Predictions of a model fitted to DFT:

Si0.15625Ge0.71875Sn0.125/In0.75Al0.25As0.75Sb0.25 on GaAs(001)
functional: ML-HSE06 with spin–orbit coupling
remark: this method failed a lab check
barrier height for electrons going from Si0.15625Ge0.71875Sn0.125 to In0.75Al0.25As0.75Sb0.25: -0.19 eV

Fm-3m Au(110) on Pnnm RuAs2(001)
functional: ML-r2SCAN+rVV10
remark: this method failed a lab check
work of separation: 2.30 J/m2